Machine-learning estimates for known or invented materials (not first-principles results)

Crystal & Space group & Case & Method & Remark & Transition level above valence band (+1/0) [eV] \\
\hline
Ba$_{2}$SeS & R-3m & substitutional strontium on the barium site & ML-r2SCAN+rVV10 with HSE06 band edges & further charges may be stable & 0.01 \\
Ag2WS4 & I-42m & Sr on Ag's site & ML-HSE06 & further charges may be stable & 1.60 \\
Ba2Cd2Te3S6 & P-4m2 & interstitial Te & ML-HSE06 & further charges may be stable & 0.77 \\
NbAgLi$_{2}$S$_{4}$ & Fddd & niobium antisite on the silver site & ML-r2SCAN+rVV10 with HSE06 band edges & further charges may be stable & 1.28 \\
CuTh$_{2}$LaAs$_{4}$ & I-42d & arsenic monovacancy & ML-HSE06 & further charges may be stable & 0.56 \\
CdMgO2 & I-42d & interstitial O & ML-r2SCAN+rVV10 with HSE06 band edges & further charges may be stable & 0.90 \\
HfCa$_{2}$O$_{4}$ & Pbam & oxygen monovacancy & ML-DD-RSH-CAM & further charges may be stable & 5.17 \\
Cu$_{2}$CdGeSe$_{4}$ (copper cadmium germanium selenide) & I-42m & substitutional zirconium on the cadmium site & ML-HSE06 & further charges may be stable & 0.80 \\
Ga$_{2}$CaAs$_{2}$ & R-3m & substitutional selenium on the arsenic site & ML-HSE06 & further charges may be stable & 0.38 \\
arsenopyrite (iron arsenic sulfide) & - & substitutional chlorine on the sulfur site & ML-r2SCAN with HSE06 band edges & further charges may be stable & 0.63 \\
BaZrO$_{3}$ (barium zirconate) & I4/mcm & substitutional aluminum on the zirconium site & ML-DD-RSH-CAM & further charges may be stable & 1.50 \\
Lu2Si4O11 & C2/c & interstitial Li & ML-r2SCAN with HSE06 band edges & further charges may be stable & 6.10 \\
Rb$_{2}$C$_{2}$O$_{4}$ (rubidium oxalate) & P2$_{1}$/c & substitutional nitrogen on the oxygen site & ML-r2SCAN with HSE06 band edges & further charges may be stable & 2.46 \\
TlKO$_{2}$ & R-3m & substitutional sulfur on the oxygen site & ML-HSE06 & further charges may be stable & 0.80 \\
C$_{14}$H$_{10}$F$_{3}$NO & P-1 & hydrogen monovacancy & ML-r2SCAN+rVV10 with HSE06 band edges & further charges may be stable & 1.43 \\
Na$_{2}$CdGeBi$_{2}$Te$_{4}$Se$_{7}$ & P2$_{1}$/c & substitutional arsenic on the germanium site & ML-HSE06 & further charges may be stable & 0.69 \\
WO2 & P63/mmc & F on O's site & ML-r2SCAN+rVV10 with HSE06 band edges & further charges may be stable & 1.16 \\
Mg$_{2}$BrCl$_{3}$ & R-3m & substitutional oxygen on the chlorine site & ML-r2SCAN+rVV10 with HSE06 band edges & further charges may be stable & 1.28 \\
ZnTe (zinc telluride) & R3m & tellurium self-interstitial & ML-HSE06 & further charges may be stable & 0.31 \\
Ba2InGaO5 & Imma & Sn on In's site & ML-r2SCAN with HSE06 band edges & further charges may be stable & 2.89 \\
ZnLaAsO & P4/nmm & substitutional nickel on the zinc site & ML-r2SCAN with HSE06 band edges & further charges may be stable & 0.11 \\
Ac3ScO6 & Ia-3 & Sc on Ac's site & ML-r2SCAN with HSE06 band edges & further charges may be stable & 0.75 \\
CdMgTe$_{2}$ & Pmn2$_{1}$ & substitutional praseodymium on the cadmium site & ML-DD-RSH-CAM & further charges may be stable; 4f levels left out & 2.57 \\
Cu2In2SeS3 & C2 & Cr on Cu's site & ML-r2SCAN with HSE06 band edges & further charges may be stable & 0.89 \\